Estimates, from a fitted model

Columns: ML-estimated linear thermal expansion coefficient [10⁻⁶/K]; ML-estimated Young's modulus [GPa]; ML-estimated formation energy [eV/atom]; ML-estimated Debye temperature [K]
W$_{0.25}$Te$_{0.75}$PbO$_4$ (No. 14), 12, 86, -1.4, 270
Sr3Zn2CuN4, 13, 114, -0.60, 357
Na0.94Hf0.6Sr0.4O2, 14, 147, -3.0, 433
ClH$_2$, 41, 7.2, -0.34, 171
Fe$_3$SbO$_3$, 13, 103, -1.3, 336
KMo$_4$O$_8$ (No. 87), 11, 162, -2.1, 460
Pt$_{0.2}$Rh$_{0.8}$, 9, 333, 0.01, 416
Ge$_{0.96}$Si$_{0.04}$, 6.6, 116, -0.03, 369